Machine-learning estimates, not calculations

Q: What does ML-estimated HSE06 give for the Sb_Si substitutional defect directly beside an extra Li atom between lattice sites in diamond cubic Si [Fd-3m] (remark: shallow levels aren't counted)?
A: The +2/0 level below the conduction band minimum is 0.15 eV.

Task: estimate the ML-estimated HSE06 result for yttrium substituting for zinc paired with interstitial fluorine in B4 ZnO (remark: shallow levels aren't counted).
Answer: E_C − ε(+1/0) 2.41 eV

Task: estimate the ML-estimated HSE06 result for C on O's site next to interstitial H in rutile TiO2 (remark: shallow levels aren't counted).
Answer: transition level below conduction band (+5/+3) 0.91 eV

Q: What does ML-predicted HSE06 give for I on the O sublattice with an empty O lattice site as its nearest neighbour in θ-Al2O3 (remark: shallow levels aren't counted)?
A: The transition level below conduction band (0/-1) is 0.5 eV.

Q: What does ML-HSE06 give for Zr replacing a Si atom beside Sb at a Si site in α-quartz SiO2 (remark: shallow levels aren't counted)?
A: The distance of the +1/-1 level below the conduction band is 3.25 eV.

Q: What does surrogate HSE06 give for the Br_O-Mn_Ga complex in monoclinic Ga2O3 (remark: shallow levels aren't counted)?
A: The +2/+1 thermodynamic level below the CBM is 3.05 eV.

Task: estimate the ML-estimated HSE06 result for the Fe_Si-P_Si pair in sinoite (Si2N2O) (remark: shallow levels aren't counted).
Answer: charge transition level (+1/0) below the conduction band minimum 6.2 eV

Q: What does surrogate HSE06 give for an O_i interstitial beside a Pt_Ge substitution in diamond-cubic Ge [Fd-3m] (remark: shallow levels aren't counted)?
A: The energy of the 0/-1 transition below the conduction band bottom is 0.27 eV.